Properties predicted by machine learning for possibly hypothetical materials (not calculations).

[ML-r2SCAN meta-GGA] Ag8Cd4Si4TeS15 (Cm): electronic part of the relative permittivity (ε_el) = 6.09
[ML-r2SCAN meta-GGA] La5AsTe4 (001) (I4/mmm): electron work function = 2.71 eV
[ML-r2SCAN meta-GGA] ZrTa5C6 (C2/m): room-temperature resistivity = 21.1 uOhm cm
[ML-r2SCAN+rVV10 with HSE06 band edges] I-42d CuPN2(110) on P3121 GaPO4(10-10): hole barrier from CuPN2 into GaPO4 = 4.23 eV
[ML-PBE0] CaO (Fm-3m), Li on Ca's site (remark: further charges may be stable): acceptor level (0/−) above E_v = 0.89 eV
[ML-HSE06 with spin–orbit coupling] CdS/GaP on ZnS(001) (remark: this method failed a lab check): electron barrier from CdS into GaP = 0.92 eV
[ML-r2SCAN+rVV10] C10H10ISO4 (P2_1/m): hole effective mass m_p* = 5.4 m_0
[ML-r2SCAN meta-GGA] BaAuYb3 (I4mm): shear modulus μ = 13.2 GPa
[ML-r2SCAN meta-GGA] largely disordered GaTl/a-Al2O3 stack (remark: a learned potential made the glass): work per unit area to separate the interface without relaxation = 0.44 J m⁻²
[ML-r2SCAN with hybrid band edges] amorphous Zr0.6Si0.4O2 on monolayer MoTe2 (remark: a learned potential made the glass; this method failed a lab check): electron injection barrier = 1.46 eV
[ML-HSE06 hybrid DFT] Sr5Ca5P2N10 (Pbcm): electronic part of the relative permittivity (ε_el) = 4.78
[ML-HSE06 hybrid DFT] Na2MnO2 (110) (C2/c), from the bulk band edges: VBM depth below vacuum = 2.98 eV